compound, space group, theory, result
Ca6N2Te3, R-3c, ML-hybrid DFT (HSE06), estimated band gap including spin-orbit coupling 2.7 eV
AgFeF4, I4/mcm, ML-r2SCAN+U shifted to the HSE06 gap, real part of the refractive index for E ∥ c at 589 nm 1.8